Surrogate-model predictions

[ML-estimated r²SCAN+rVV10] NiSb₂(110) [Pnnm]/ZnSnAs₂(110) [I-42d] interface (remark: this method failed a lab check: work of separation): work of separation W_sep = 1.29 J m⁻²
[ML-estimated r²SCAN+rVV10] Au(110) [Fm-3m]/ZrNi₃(10-10) [P6₃/mmc] interface: work of separation W_sep = 3.72 J m⁻²
[ML-estimated r²SCAN+rVV10] Rh(100) [Fm-3m]/Ag₂ZnSiO₄(010) [Pc] interface (remark: this method failed a lab check: work of separation): work of separation W_sep = 2.13 J m⁻²
[ML-estimated r²SCAN+rVV10] Ta₂C(0001) [P-3m1]/MoSe₂(0001) [P6₃/mmc] interface (remark: this method failed a lab check: work of separation): work of separation W_sep = 1.5 J m⁻²
[ML-estimated r²SCAN+rVV10] P63/mmc ZrNi3(0001) on P42/nmc HfO2(100) (remark: this method failed a lab check: work of separation): work of separation W_sep = 1.67 J m⁻²
[ML-estimated r²SCAN+rVV10] P6/mmm MgB2(10-10) on Pa-3 PdAs2(100): work of separation W_sep = 1.98 J m⁻²
[ML-estimated r²SCAN+rVV10] I4/mcm Hf2Si(211) on Pm-3m ThRh3(100): work of separation W_sep = 5.57 J m⁻²
[ML-estimated r²SCAN+rVV10] P63/mmc Mg(10-10) on Pnma BaCu2Se2(101) (remark: this method failed a lab check: work of separation): work of separation W_sep = 1.22 J m⁻²
[ML-estimated r²SCAN+rVV10] Ru₅Si₃(010) [Pbam]/NaLuS₂(0001) [R-3m] interface (remark: this method failed a lab check: work of separation): work of separation W_sep = 0.79 J m⁻²
[ML-estimated r²SCAN+rVV10] BaSnF₆(01-12) [R-3]/K₂Te(111) [Fm-3m] interface: work of separation W_sep = 0.32 J m⁻²
[ML-estimated r²SCAN+rVV10] Ta₃AlC₂(0001) [P6₃/mmc]/RuO₂(101) [P4₂/mnm] interface: work of separation W_sep = 5.08 J m⁻²
[ML-estimated r²SCAN+rVV10] Y₂SiO₅(11-1) [C2/c]/LaCuOSe(101) [P4/nmm] interface: work of separation W_sep = 1.33 J m⁻²
[ML-estimated r²SCAN+rVV10] Pm-3m HoTl(100) on Pm-3m ZrRh3(100): work of separation W_sep = 4.51 J m⁻²
[ML-estimated r²SCAN+rVV10] Co(110) [Fm-3m]/Nb₃B₄(001) [Immm] interface: work of separation W_sep = 4.13 J m⁻²
[ML-estimated r²SCAN+rVV10] SrS(100) [Fm-3m]/RuSi(100) [P2₁3] interface: work of separation W_sep = 1.01 J m⁻²
[ML-estimated r²SCAN+rVV10] Sr₂PdO₃(001) [Immm]/BaMg₂As₂(10-11) [P-3m1] interface: work of separation W_sep = 0.76 J m⁻²